{"compound": "CdS(110) [F-43m] grown on BaS3(001) [P-421m]", "method": "ML-r2SCAN+rVV10", "minimum distance across the interface d_min [Å]": 2.69}